Throughout this document, values are a machine-learned model's estimates of what the named functional would produce, not calculations or measurements. Some random noise has been added.

Turning to Zn on Si(100) with one nitrogen atom in an interstitial position at the interface (remark: an idealized interface), the estimated DFT-r2SCAN dopant segregation energy (best interface site relative to the semiconductor interior, negative if the interface is preferred) amounts to -1.4 eV.
We consider the Al_i defect at the buried interface of TiCr$_{2}$-covered Si(111) (remark: an idealized interface), for which the estimated DFT-r2SCAN segregation energy is -2.04 eV.
For the dopant segregation energy (best interface site relative to the semiconductor interior, negative if the interface is preferred) for one nitrogen atom in an interstitial position at the interface of Nb$_{3}$Ge on Si(100) (remark: an idealized interface), the estimated DFT-r2SCAN value is -2.3 eV.
The value we adopt for the estimated DFT-r2SCAN segregation energy (negative when the best interface site is more stable than a site inside the semiconductor) of tantalum at an interstitial site at the plane of contact between LaGe and Si(100) (remark: an idealized interface) is -1.3 eV.
Applied to an interface between a-PrYO$_{3}$ and Ge(100) containing a single sulfur atom replacing Ge (remark: an idealized interface; a learned potential made the glass), estimated DFT-r2SCAN gives the dopant segregation energy as about -3.6 eV.
Result for beryllium occupying one Ge site located at the Ge(100)/a-Al$_{0.8}$Y$_{0.2}$O$_{1.5}$ boundary (remark: an idealized interface; a learned potential made the glass), estimated DFT-r2SCAN level, segregation energy (energy change on moving the dopant from inside the semiconductor to its most stable interface site): -2.9 eV.
In the estimated DFT-r2SCAN description of an extra fluorine atom between lattice sites at the plane of contact between Nb (bcc) and Si(110) (remark: an idealized interface), the interface segregation energy is about -1.6 eV.
Modelling one sulfur atom in place of a host Ge atom at the interface of Tl on Ge(100) (remark: an idealized interface) with estimated DFT-r2SCAN, one finds that the interface segregation energy (lowest-energy interface site minus semiconductor bulk site) is -2.5 eV.
Method: estimated DFT-r2SCAN; property: segregation energy (best interface site versus semiconductor bulk, negative values favour pile-up); structure: the zinc-on-Si substitution sitting between the a-Y$_{0.6}$B$_{0.4}$O$_{1.5}$ film and the Si(100) surface (remark: an idealized interface; a learned potential made the glass); value: -0.46 eV.
According to estimated DFT-r2SCAN, the dopant segregation energy for one magnesium atom in place of a host Si atom at the LaGa$_{2}$/Si(100) interface (remark: an idealized interface) equals -3.2 eV.
Result for boron at a site normally held by Si at the plane of contact between a-Tb$_{2}$O$_{3}$ and Si(100) (remark: an idealized interface; a learned potential made the glass), estimated DFT-r2SCAN level, segregation energy per dopant atom: -0.74 eV.
The segregation energy (best interface site versus semiconductor bulk, negative values favour pile-up) obtained with estimated DFT-r2SCAN for a single manganese interstitial in the interfacial region of Mo$_{3}$Ge (A15)/SiGe(110) (remark: an idealized interface) is -2.5 eV.
According to estimated DFT-r2SCAN, the best-site segregation energy (interface minus semiconductor interior) for interstitial iron at the interface of LaSn$_{3}$ (relaxed from COD 5910073) on SiGe(110) (remark: an idealized interface) equals -1.4 eV.
